Estimates, from a fitted model

ML-estimated refractive index:
Li2Mn2(SO4)3 | 1.6
KSmNb4O12 | 2.2
Hf2 N2 O4 Sr1 Zr1 | 2.4
Li2SeS4 | 2.3
As1 Cr2 H1 O5 | 2.1
F1 Rh1 S1 | 3.0
RbCs2Au2F9 | 1.5
Zn2ZrO4 | 2.0
Lu0.2Tb0.8OBr | 2.0
C6 N9 Y1 (Cmcm, No. 63) | 1.7
Ce2 S7 Sn2 | 2.9
As2 Ba1 O6 | 1.8
Ca<sub>0.38</sub>Sr<sub>0.31</sub>Ba<sub>0.248</sub>K<sub>0.062</sub>F<sub>2</sub> | 1.4
Be3 S6 Te2 Zn5 | 2.4